Rh$_{2}$NbGe (space group I4/mmm, no. 139) by ML-r2SCAN => estimated band gap 0.00 eV